A fitted model's guesses for real and hypothetical materials (not calculations)

hexagonal La3NiCo3Ge2 (space group No. 189) was studied in ML-r2SCAN meta-GGA, where its incompressibility equals 77 GPa.
Within ML-r2SCAN meta-GGA, monoclinic Ho2Ge2O7 (space group No. 15) is found to have an incompressibility of 124 GPa.